These calculated values have been blurred a little, so none is exact.

Note on diffusion of the Li_Cd-V_Cd complex in CdTe (-3 charge state) (remark: The guest and the vacancy have formal charges of one sign, so they may repel, and be kept together only by the definition): E_mig for 3D diffusion with approximate hybrid DFT (HSE06) is about 0.63 eV.
For La migration by the interstitial mechanism in MgO (Fm-3m, rock-salt, charge +3) (remark: In r2SCAN a form with the displaced host atom further from the guest, or the host further rearranged, lies up to 0.9 eV below the lowest compact form; The r2SCAN search in 128 sites also met a path whose top is at only about 2.7 eV), the approximate hybrid DFT (HSE06) E_mig for 3D diffusion is about 4.77 eV.
The approximate DFT (r2SCAN) functional places the E_mig for 3D diffusion for oxygen hopping between interstitial positions in zinc-blende ZnS (F-43m, No. 216, neutral) at 1.77 eV.
The short answer is that the approximate DFT (r2SCAN) Em along [0 1 0] for iron hopping between interstitial positions in orthorhombic YF3 (Pnma, No. 62, neutral, unpaired electrons: 2) (remark: The lowest form's or the saddle's largest moves, in the smaller cell and then in HSE06, add up to over 0.8 Å, so HSE06's value is less sure) is about 0.87 eV.
Note on diffusion of the F_O-V_O complex in rhombohedral AlLaO3 (R-3c, No. 167, +1 charge state) (remark: At the highest saddle the closed shell isn't the lowest electronic state): E_mig for 3D diffusion with approximate hybrid DFT (HSE06) is 2.99 eV.
Question: For Ag migration by the vacancy mechanism in Pt (Fm-3m, fcc, on Pt's site, paired with a vacancy of Pt), what is the E_mig for 3D diffusion in approximate DFT (r2SCAN)? Answer: 0.87 eV.
For zinc hopping between interstitial positions in bixbyite Y2O3 (Ia-3, No. 206, neutral) (remark: In r2SCAN a form with the displaced host atom further from the guest, or the host further rearranged, lies up to 0.4 eV below the lowest compact form), we find the approximate hybrid DFT (HSE06) E_mig for 3D diffusion to be 0.45 eV.
At the approximate DFT (r2SCAN) level, the E_mig for 3D diffusion for diffusion of the In_Ru-V_Ru complex in Ru is about 2.4 eV.
The table lists the approximate DFT (r2SCAN) E_mig for 3D diffusion for vanadium hopping between interstitial positions in diamond-cubic C (Fd-3m, No. 227, +1 charge state) as 3.1 eV.
Q: What is the approximate hybrid DFT (HSE06) Em along [0 0 1] for silver hopping between interstitial positions in zircon-type HfSiO4 (I4_1/amd, No. 141, neutral, unpaired electrons: 1)? A: about 0.2 eV.
